Ta3Ga (Pm-3n, No. 223); ML-r²SCAN; interband contribution to ε_2 at 1 eV: 28.4
Ca7TiN6 (Ibam); ML-r²SCAN; r2SCAN E_g w/o SOC: 1.78 eV
Mg3GeTe2F6 (C2, No. 5); ML-r²SCAN; largest thickness-shear coupling k²: 3.6 %
Au2Pt4ZnAl3 (P-4m2, No. 115); ML-r²SCAN; spectral reflectance R(λ) at 450 nm: 49.8 %
Sn4Os3O14 (Pmn21); ML-r²SCAN; reflectivity at the bottom of the spectral dip: 15.0 %
IrFeO(VO4) (P21/c, No. 14); ML-r2SCAN+U; E(VB) − E(VB−1) in the spin channel of the valence-band maximum: 0.005 eV
Ag2CuGeTe4 (I-42m, No. 121); ML-r2SCAN+rVV10; universal elastic anisotropy index: 1.14
Al5Ga4Pd5Au6 (Ibam, No. 72); ML-r²SCAN; atomization energy per atom with SOC: 4.02 eV atom⁻¹